# A fitted model's guesses for known or invented materials (not calculations)

When orthorhombic InGa2Bi9Te18 (space group #36) is calculated with ML-r2SCAN+rVV10, the DFT+SOC formation energy is -0.22 eV/atom. When hexagonal Y3Sc2Ge3 (space group #193) is calculated with ML-r²SCAN, the DFT+SOC formation energy is -0.94 eV/atom. We ran ML-r²SCAN on tetragonal ordered Rb1.5Li0.5CaPbF8 (space group #82) and found that its DFT+SOC formation energy is -2.98 eV/atom. When hexagonal Sc3Rh2MoSn3 (space group #189) is calculated with ML-r²SCAN, the DFT+SOC formation energy is -0.66 eV/atom. When tetragonal Sr2Ag3BiSb4 (space group #115) is calculated with ML-r2SCAN+rVV10, the DFT+SOC formation energy is -0.42 eV/atom. When tetragonal Sc4Ti2NiTe2 (space group #139) is calculated with ML-r2SCAN+rVV10, the DFT+SOC formation energy is -0.71 eV/atom. When ZrPtAu11 (space group C2/m) is calculated with ML-r²SCAN, the DFT+SOC formation energy is -0.15 eV/atom. When orthorhombic IrPt4Al (space group #63) is calculated with ML-r²SCAN, the DFT+SOC formation energy is -0.43 eV/atom. We ran ML-r2SCAN+rVV10 on triclinic CuIBr (space group #2) and found that its DFT+SOC formation energy is -0.29 eV/atom. When TaCo4Fe (space group F-43m) is calculated with ML-r²SCAN, the DFT+SOC formation energy is -0.08 eV/atom. We ran ML-r²SCAN on hexagonal Hf4AuBiC2 (space group #187) and found that its DFT+SOC formation energy is -0.73 eV/atom. We ran ML-r²SCAN on orthorhombic UReSi4 (space group #55) and found that its DFT+SOC formation energy is -0.38 eV/atom.